Wherever a method is named below, the value is a machine-learned estimate of what it would give, not a calculation or measurement. Some random noise has been added.

For reference, the ML-predicted r2SCAN+rVV10 relaxed interfacial work of separation for an interface holding 7.1e14 H atoms per square centimetre between Pd(111) and IrO2(101) (rutile structure) (remark: this method has passed no lab check, and failed one on pairs that react) is 1.6 J/m².
Note that the ML-predicted HSE06 pair dissociation energy (energy needed to split the neutral pair into isolated neutral defects) for a defect pair in SiGe (F-43m) with B occupying one Ge site next to C occupying one Si site is about -0.6 eV.
Question: For Zr substituting for Ti next to Be at a site normally held by Ti in anatase TiO2, what is the binding energy (neutral pair relative to its separate neutral parts, positive if bound) in ML-predicted HSE06? Answer: 0.9 eV.
According to ML-predicted HSE06, the interstitial trapping energy for the complex formed when a single Nb interstitial joins a vacant site bordered by two C in substitutional positions in Si (remark: all defects neutral) equals about 4.3 eV.
For the binding energy (neutral pair relative to its separate neutral parts, positive if bound) for the 1NN complex of Sr on the Ge sublattice with S at a site normally held by Si in SiGe, ordered as zinc blende (the real alloy is random), the ML-predicted HSE06 value is 3.38 eV.
For the work of separation (relaxed separated slabs minus the joined interface, per unit area, with the impurity on its preferred side) of NiAl(110) on WSi-ended W5Si3-type W5Si3(110) with 3.0 atoms/nm² of Cr where the two meet (remark: this method has passed no lab check, and failed one on pairs that react), ML-predicted r2SCAN+rVV10 yields about 3.4 J/m².
For Sc on the Si sublattice and the C_Si substitutional defect in adjacent positions in the SiGe, ordered as zinc blende (the real alloy is random) lattice, ML-predicted HSE06 gives the pair dissociation energy (energy needed to split the neutral pair into isolated neutral defects) as about 0.5 eV.
If ML-predicted HSE06 is used for the nearest-neighbour pair of an empty Se lattice site and an interstitial C atom in bulk 2H-WSe2, the resulting neutral-pair binding energy (positive when the pair is more stable than its separate neutral parts) is about 3.1 eV.
The value we adopt for the ML-predicted r2SCAN segregation energy (negative when the best interface site is more stable than a site inside the semiconductor) of one H atom in an interstitial position at an interface site in the Pd/Si(111) stack (remark: an idealized interface) is -0.5 eV.
Based on ML-predicted r2SCAN, the relaxed work of adhesion for In(101) on C40-type NbSi2(0001) with 10.1 O atoms per square nanometre where the two meet (remark: not checked against measurements) is estimated at 0.4 J/m2.
We report the ML-predicted HSE06 complex binding energy (sum of the two neutral formation energies minus that of the neutral pair) for HfZrO4 (Pc) with W substituting for Hf sitting right next to C at a site normally held by O as about 1.86 eV.
